Surrogate-model predictions

| formula | symmetry | case | method | result |
|---|---|---|---|---|
| zinc-blende GaP | F-43m | C on Ga's site next to Se on P's site | estimated HSE06 | complex binding energy for (C<sub>Ga</sub>–Se<sub>P</sub>) (q = 0) formed from C<sub>Ga</sub> (q = -1) + Se<sub>P</sub> (q = +1) (> 0 is attractive) 1.31 eV |
| ferroelectric orthorhombic HfO<sub>2</sub> | - | Be–Mg complex (Be<sub>i</sub>–Mg<sub>Hf</sub>) | surrogate HSE06 | complex binding energy for (Mg<sub>Hf</sub>–Be<sub>i</sub>) (q = -4) formed from Mg<sub>Hf</sub> (q = -2) + Be<sub>i</sub> (q = -2) (> 0 is attractive) -0.3 eV |
| Si | - | N–Mn complex (N<sub>i</sub>–Mn<sub>i</sub>) | ML-HSE06 | complex binding energy for (Mn<sub>i</sub>–N<sub>i</sub>) (q = 0) formed from Mn<sub>i</sub> (q = +1) + N<sub>i</sub> (q = -1) (> 0 is attractive) 2.37 eV |
| InGaZnO<sub>4</sub> | P2/m, #10 | S–La complex (S<sub>O</sub>–La<sub>In</sub>), compositionally ordered alloy | estimated HSE06 | complex binding energy for (La<sub>In</sub>–S<sub>O</sub>) (q = 0) formed from La<sub>In</sub> (q = 0) + S<sub>O</sub> (q = 0) (> 0 is attractive) -0.06 eV |
| β-Si3N4 | P63/m | Ag on Si's site next to P on Si's site | ML-estimated HSE06 | complex binding energy for (Ag<sub>Si</sub>–P<sub>Si</sub>) (q = -4) formed from Ag<sub>Si</sub> (q = -3) + P<sub>Si</sub> (q = -1) (> 0 is attractive) -0.49 eV |
| 2H-MoS<sub>2</sub> | P6<sub>3</sub>/mmc, #194 | O–C complex (O<sub>S</sub>–C<sub>Mo</sub>) | estimated HSE06 | complex binding energy for neutral defects (> 0 is attractive) 0.3 eV |
| sinoite (Si<sub>2</sub>N<sub>2</sub>O) | - | Li–Fe complex (Li<sub>i</sub>–Fe<sub>i</sub>) | estimated HSE06 | complex binding energy for Fermi level at the conduction band minimum (> 0 is attractive) 0.3 eV |
| alpha-quartz SiO<sub>2</sub> | P3<sub>2</sub>21, #154 | Sr–C complex (Sr<sub>Si</sub>–C<sub>Si</sub>) | ML-predicted HSE06 | complex binding energy for Fermi level at the conduction band minimum (> 0 is attractive) 1 eV |
| baddeleyite (ZrO<sub>2</sub>) | - | W–Mo complex (W<sub>Zr</sub>–Mo<sub>Zr</sub>) | surrogate HSE06 | complex binding energy for (Mo<sub>Zr</sub>–W<sub>Zr</sub>) (q = 0) formed from Mo<sub>Zr</sub> (q = 0) + W<sub>Zr</sub> (q = 0) (> 0 is attractive) 0.13 eV |
| GaN | - | O–Sr complex (O<sub>i</sub>–Sr<sub>Ga</sub>) | ML-estimated HSE06 | complex binding energy for Fermi level at the conduction band minimum (> 0 is attractive) -0.18 eV |
| tetragonal SnO | - | Nb–Al complex (Nb<sub>Sn</sub>–Al<sub>Sn</sub>) | ML-estimated HSE06 | complex binding energy for (Al<sub>Sn</sub>–Nb<sub>Sn</sub>) (q = +2) formed from Al<sub>Sn</sub> (q = +1) + Nb<sub>Sn</sub> (q = +1) (> 0 is attractive) -0.17 eV |
| argutite (GeO<sub>2</sub>) | - | Sn–C complex (Sn<sub>Ge</sub>–C<sub>O</sub>) | ML-predicted HSE06 | complex binding energy for (C<sub>O</sub>–Sn<sub>Ge</sub>) (q = +2) formed from C<sub>O</sub> (q = +2) + Sn<sub>Ge</sub> (q = 0) (> 0 is attractive) 0.45 eV |
| β-Ga<sub>2</sub>O<sub>3</sub> | C2/m, #12 | Mg–Br complex (Mg<sub>Ga</sub>–Br<sub>O</sub>) | ML-predicted HSE06 | complex binding energy for (Br<sub>O</sub>–Mg<sub>Ga</sub>) (q = 0) formed from Br<sub>O</sub> (q = +1) + Mg<sub>Ga</sub> (q = -1) (> 0 is attractive) 0.61 eV |
| zinc-blende Si<sub>0.5</sub>Ge<sub>0.5</sub> | - | O–F complex (O<sub>i</sub>–F<sub>Si</sub>), compositionally ordered alloy | ML-estimated HSE06 | complex binding energy for (F<sub>Si</sub>–O<sub>i</sub>) (q = +1) formed from F<sub>Si</sub> (q = +1) + O<sub>i</sub> (q = 0) (> 0 is attractive) 1.13 eV |
| hexagonal La<sub>2</sub>O<sub>3</sub> | - | Ni–Mg complex (Ni<sub>i</sub>–Mg<sub>La</sub>) | ML-HSE06 | complex binding energy for (Mg<sub>La</sub>–Ni<sub>i</sub>) (q = -1) formed from Mg<sub>La</sub> (q = -1) + Ni<sub>i</sub> (q = 0) (> 0 is attractive) 0.64 eV |
| AlN | - | P–C complex (P<sub>N</sub>–C<sub>N</sub>) | surrogate HSE06 | complex binding energy for (C<sub>N</sub>–P<sub>N</sub>) (q = +3) formed from C<sub>N</sub> (q = +1) + P<sub>N</sub> (q = +2) (> 0 is attractive) 1.6 eV |
| ordered Hf<sub>0.5</sub>Zr<sub>0.5</sub>O<sub>2</sub> | Pc, #7 | N–Fe complex (N<sub>i</sub>–Fe<sub>i</sub>), compositionally ordered alloy | estimated HSE06 | complex binding energy for (Fe<sub>i</sub>–N<sub>i</sub>) (q = +3) formed from Fe<sub>i</sub> (q = +2) + N<sub>i</sub> (q = +1) (> 0 is attractive) 0.38 eV |
| 2H-WS<sub>2</sub> | - | In–Ga complex (In<sub>W</sub>–Ga<sub>W</sub>) | ML-predicted HSE06 | complex binding energy for (Ga<sub>W</sub>–In<sub>W</sub>) (q = -2) formed from Ga<sub>W</sub> (q = -1) + In<sub>W</sub> (q = -1) (> 0 is attractive) -0.18 eV |
| CdTe | - | vacancy–Be complex (V<sub>Cd</sub>–Be<sub>Cd</sub>) | surrogate HSE06 | complex binding energy for neutral defects (> 0 is attractive) 0.15 eV |
| cubic BAs | - | Na–Li complex (Na<sub>i</sub>–Li<sub>i</sub>) | ML-HSE06 | complex binding energy for Fermi level in the middle of the gap (> 0 is attractive) -0.26 eV |
| theta-Al<sub>2</sub>O<sub>3</sub> | - | Se–La complex (Se<sub>O</sub>–La<sub>Al</sub>) | ML-HSE06 | complex binding energy for (La<sub>Al</sub>–Se<sub>O</sub>) (q = 0) formed from La<sub>Al</sub> (q = 0) + Se<sub>O</sub> (q = 0) (> 0 is attractive) 0.25 eV |
| rhombohedral LaAlO<sub>3</sub> | - | Ni–Ca complex (Ni<sub>i</sub>–Ca<sub>Al</sub>) | ML-predicted HSE06 | complex binding energy for (Ca<sub>Al</sub>–Ni<sub>i</sub>) (q = +2) formed from Ca<sub>Al</sub> (q = -1) + Ni<sub>i</sub> (q = +3) (> 0 is attractive) 0.87 eV |
| h-BN | - | Na–Mg complex (Na<sub>i</sub>–Mg<sub>B</sub>) | ML-predicted HSE06 | complex binding energy for neutral defects (> 0 is attractive) 5.39 eV |
| zinc-blende GaAs | F-43m | Cu on Ga's site next to Ge on Ga's site | surrogate HSE06 | complex binding energy for Fermi level at the conduction band minimum (> 0 is attractive) 0.58 eV |